* GaCrV₂Li₂SeS₆(001) slab [P1̄]: an ML model of the study of adsorption in HSE06+D4 (starting from r2SCAN's structures) adsorption energy of CO by HSE06+D4 -0.72 eV
* PtPdHf(210) slab [Pnma]: ML-r2SCAN adsorption energy of H by r2SCAN -0.52 eV
* CoV₂Al₄B₂O₁₄(011) slab [P1]: ML-RPBE adsorption energy of O by RPBE 1.00 eV
* Mn₂S₃(201̄) slab [C2/m]: ML-RPBE adsorption energy of H by RPBE 0.26 eV
* MoGa₂O₅(110) slab [C2/m]: ML-RPBE adsorption energy of H by RPBE 0.08 eV
* Sc5RhPd2 [Pbam], (110) surface: ML-r2SCAN adsorption energy of O by r2SCAN -3.54 eV
* LiNdW2O8 [P-1], (100) surface: an ML model of the study of adsorption in HSE06+D4 (starting from r2SCAN's structures) adsorption energy of H by HSE06+D4 0.63 eV
* CdY₁₄Na₂Si₁₁(001) slab [Pmmm]: an ML model of the study of adsorption in HSE06 (starting from r2SCAN's structures) adsorption energy of H by HSE06 -0.67 eV
* CuGeSe3 [P21/m], (100) surface: an ML model of the study of adsorption in HSE06 (starting from r2SCAN's structures) adsorption energy of N by HSE06 2.41 eV
* Fe₄ZrSi(111) slab [F4̄3m]: ML-r2SCAN adsorption energy of S by r2SCAN -2.97 eV
* Ge₂As₂S₇(001) slab [Pba2]: an ML model of the study of adsorption in HSE06+D4 (starting from r2SCAN+rVV10's structures) adsorption energy of S by HSE06+D4 0.98 eV
* UNTe [P4/nmm], (106) surface: an ML model of the study of adsorption in HSE06 (starting from r2SCAN+rVV10's structures) adsorption energy of O by HSE06 0.19 eV